Machine-learning estimates for known or invented materials (not simulated directly)

At the ML-r2SCAN level, uranium diantimonide in P4/nmm, #129 shows a shear modulus of 39.0 GPa. At the ML-r2SCAN level, LaP3O9·3H2O in P-6, #174 shows an E_form of -2.05 eV atom⁻¹. According to ML-r2SCAN+rVV10, the (010) RbMgS4 surface in Cc, #9 has an ionization potential (IP) of 4.59 eV. According to ML-HSE06, a vacancy on the Mo sublattice (V_{Mo}) in Ca2AlMoO6 in P2_1/c, #14 (remark: further charges may be stable) has a (+/0) charge transition level above the VBM of 0.87 eV.